| Crystal | Symmetry | Case | Method | Remark | Result |
|---|---|---|---|---|---|
| zinc-blende AlN | - | (1 0 0) surface plane | ML-RPBE | - | adsorption energy of N by RPBE 0.91 eV |
| tetragonal Cu1 Hf1 Pd1 Sn1 | #123 | - | ML-DFT-r2SCAN | - | shear modulus 36.3 GPa |
| NiCoO2 | C2/m | - | ML-r2SCAN+U | - | bulk modulus 190 GPa |
| orthorhombic Br4 Na2 Ni1 | #55 | - | ML-DFT-r2SCAN | - | hole mass 2.47 m_e |
| Pt (111)–BaWO4 (001) interface | - | - | ML-r2SCAN+rVV10 with HSE06 band edges | - | electron barrier 2.88 eV |
| zinc indium tin tungsten oxide glass (Zn0.35In0.23Sn0.22W0.2O1.735) | - | - | ML-r2SCAN+rVV10 | a learned potential made the glass | density 6.55 g/cm³ |
| CsRb2AuPb2Al2 | Pmmn | - | ML-G0W0 with spin-orbit coupling | - | estimated band gap 0.98 eV |
| trigonal Nd2 O2 S1 | #164 | - | ML-optB86b-vdW | 4f levels left out | estimated band gap 2.79 eV |